Estimates only: a machine-learned model predicted what each named method would give, and no value below is a calculation or measurement. Some random noise has been added.

Using estimated HSE06, we find that the overall cluster binding energy (all species neutral, positive when more stable than the fully separated parts) for a vacancy with three Si and one Ga on neighbouring lattice sites in α-Ge is 0.7 eV.
Next is TiN(001) bonded to NiSi2(110) (fluorite type) with H impurities at 1.3e15 cm⁻² in between (remark: this method has passed no lab check, and failed one on pairs that react), where estimated r2SCAN+rVV10 puts the impurity-modified work of separation at 0.6 J/m².
Applied to the Sn(100)/V-terminated V2AlC(0001) (211 MAX type) interface with an amount of Cl equivalent to 1.08 ML (remark: not checked against measurements), estimated r2SCAN gives the work of separation (relaxed, with the impurity staying on whichever surface gives the lower energy) as about 0.26 J/m².
As for the nitrogen-niobium pair (Nᵢ–Nbᵢ) in C-type scandia, the E_b (neutral pair from neutral constituents, > 0 is attractive) with estimated HSE06 comes out at 5.75 eV.
